Machine-learning estimates, not calculations

compound; theory; remark; result
P63/m Ti3Se4(10-10) on P21/m TiS3(10-1); estimated r²SCAN+rVV10; this method failed a lab check: work of separation; work of separation per unit area 2 J/m^2
P63/mmc Ta3AlC2(0001) on Fm-3m Cu(100); estimated r²SCAN+rVV10; -; work of separation per unit area 4.4 J/m^2
Mo3B2(100)/TlF3(010); estimated r²SCAN+rVV10; this method failed a lab check: work of separation; work of separation per unit area 4.7 J/m^2
Ir2Si(001)/ilmenite-type CaSnO3(10-14); estimated r²SCAN+rVV10; this method failed a lab check: work of separation; work of separation per unit area 1.9 J/m^2
Sb2Te2Se(0001)/Ba2ZrS4(001); estimated r²SCAN+rVV10; -; work of separation per unit area 0.3 J/m^2
BiFeO3(11-20)/rhombohedral LaAlO3(11-20); estimated r²SCAN+rVV10; -; work of separation per unit area 3.3 J/m^2
Fe(110)–Si-terminated Mo3Si(110) (A15 structure) interface; estimated r²SCAN+rVV10; this method has passed no lab check, and failed one on pairs that react; interface separation energy 4.2 J/m^2
Cu(111)–V-terminated SrVO3(001) (cubic perovskite structure) interface; estimated r²SCAN+rVV10; this method has passed no lab check, and failed one on pairs that react; interface separation energy 1.3 J/m^2